compound, symmetry, method, phonon-limited resistivity at 300 K [μΩ cm]
Nb6TcRu2, I4/mmm, ML-r2SCAN, 14
Zr6V2Cu8C9, P63, ML-r2SCAN, 53
NbCu2, P6/mmm, ML-PBEsol, 10
Ca4Sc4Sb2Pt3, P-1, ML-r2SCAN, 127